These notes report only estimates from a machine-learned model of what the named methods would give, not calculations or measurements. Some random noise has been added.

For the relaxed work of separation (impurity left on the energetically preferred surface) of Mo (110) in contact with Hf-terminated SrHfO3 (101) (orthorhombic perovskite structure) across an interface containing O at a coverage of 0.89 ML (remark: this method failed a lab check: a work of adhesion's change between two substrates), estimated r2SCAN+rVV10 yields about 1.38 J m-2.
Evaluating the relaxed adhesion energy (work per area to split the interface, minimized over which surface keeps the impurity) for Ta (110) bonded to WSi2 (101) (molybdenum disilicide structure) with C at an areal density of 13.6 nm^-2 in between (remark: not checked against measurements) with estimated r2SCAN meta-GGA gives 1.7 J m-2.
For the W-Re pair (W_i–Re_Ge) in germanium, the binding energy (positive if they attract) (between neutral defects) at the estimated HSE06 hybrid DFT level of theory is 2.61 eV.
In the estimated HSE06 hybrid DFT description of the Fe_i defect trapped by a dopant-vacancy complex of composition Se2V in silicon-I, the interstitial trapping energy (energy before capture minus energy after, neutral charge states throughout) is about 2.1 eV.
Within the estimated r2SCAN meta-GGA approximation, the relaxed adhesion energy (work per area to split the interface, minimized over which surface keeps the impurity) for the Cr (110)/Si2N2O (110) (sinoite structure) junction incorporating an amount of N equivalent to 0.29 ML (remark: not checked against measurements) takes the value 1.7 J m-2.
For a system consisting of substitutional niobium on the copper site next to substitutional rhenium on the copper site in cuprite (Cu2O), the estimated HSE06 hybrid DFT complex binding energy (positive means attraction) for neutral defects is 3.18 eV.
Estimated HSE06 hybrid DFT predicts the neutral-interstitial binding energy for the defect in Si-I made by adding interstitial F to the Be4V complex to be about 3.42 eV.
For Pt on Ge's site next to Sb on Ge's site in zinc-blende SiGe (F-43m, an ordered alloy), we find the estimated HSE06 hybrid DFT binding energy (positive if they attract) (between neutral defects) to be 1.3 eV.
In the case of an interstitial Au atom located at the Si (100)/AuCu boundary (remark: an idealized interface), the dopant segregation energy (best interface site relative to the semiconductor interior, negative if the interface is preferred) from estimated r2SCAN meta-GGA is about -1.4 eV.
Estimated r2SCAN meta-GGA segregation energy for the a-ScTaO4/Si (100) interface with an extra Cu atom between lattice sites (remark: an idealized interface; a learned potential made the glass): about -0.27 eV.
Question: For the Au (001)/CaMoO4 (001) (scheelite structure) boundary decorated with Cl at an areal density of 7.4 nm^-2 (remark: this method failed a lab check: a work of adhesion's change between two substrates), what is the relaxed work of adhesion in estimated r2SCAN+rVV10? Answer: about 0.4 J m-2.
If you need the association energy for neutral defects (positive means attraction) for the complex formed by tungsten in an interstitial position and a substitutional lanthanum dopant in silicon (Si), estimated HSE06 hybrid DFT gives about 2.3 eV.
What does estimated HSE06 hybrid DFT give for the binding energy (positive if they attract) (between neutral defects) of the Co_i–Al_i complex in GaSb-I? 1.80 eV.
